Estimates from a network trained on simulations for known or invented materials (not simulated directly):

Calculations on Sr2NpSe2S2 (I4/mmm, no. 139) with ML-r2SCAN+rVV10 yield a maximum local spin magnetic moment μ_spin within a sphere of 2.91 μ_B.
With ML-r2SCAN, we obtain for MnGa2SeS3 (P1, no. 1) a maximum local spin magnetic moment μ_spin within a sphere of 4.24 μ_B.
Calculations on V12Ba3Al (Pmmm) with ML-r2SCAN yield a maximum local spin magnetic moment μ_spin within a sphere of 1.25 μ_B.
Calculations on CrPdPt6 (P4/mmm, no. 123) with ML-r2SCAN yield a maximum local spin magnetic moment μ_spin within a sphere of 3.10 μ_B.
With ML-r2SCAN, we obtain for V2Pd5Zn5 (P-1, no. 2) a maximum local spin magnetic moment μ_spin within a sphere of 1.97 μ_B.
With ML-r2SCAN+U, we obtain for CuPaO2 (Cmcm, no. 63) a maximum local spin magnetic moment μ_spin within a sphere of 0.66 μ_B.
With ML-r2SCAN, we obtain for AlCu5Ag3Sn6Ru (Immm, no. 71) a maximum local spin magnetic moment μ_spin within a sphere of 0.45 μ_B.
With ML-r2SCAN, we obtain for CrZr2Pt (I-4m2) a maximum local spin magnetic moment μ_spin within a sphere of 2.60 μ_B.
Calculations on Ni2MnGaN (Pmm2, no. 25) with ML-r2SCAN yield a maximum local spin magnetic moment μ_spin within a sphere of 3.01 μ_B.
Calculations on Zn5Mn4Ga (Pmmm) with ML-r2SCAN yield a maximum local spin magnetic moment μ_spin within a sphere of 3.80 μ_B.
With ML-r2SCAN+rVV10, we obtain for Ta3V2CrSe12 (P2/m, no. 10) a maximum local spin magnetic moment μ_spin within a sphere of 2.57 μ_B.
With ML-r2SCAN, we obtain for Y2MoMnRh2C (Cm, no. 8) a maximum local spin magnetic moment μ_spin within a sphere of 3.15 μ_B.
With ML-r2SCAN+U, we obtain for Ba3Ga2IrO9 (P-1, no. 2) a maximum local spin magnetic moment μ_spin within a sphere of 1.22 μ_B.
Calculations on Hf3NiP2 (Pmc21, no. 26) with ML-r2SCAN yield a maximum local spin magnetic moment μ_spin within a sphere of 0.17 μ_B.
With ML-r2SCAN, we obtain for Sn2MoRh3 (R-3m, no. 166) a maximum local spin magnetic moment μ_spin within a sphere of 0.70 μ_B.
With ML-r2SCAN, we obtain for Pt4NiSi (P4/mcc, no. 124) a maximum local spin magnetic moment μ_spin within a sphere of 0.93 μ_B.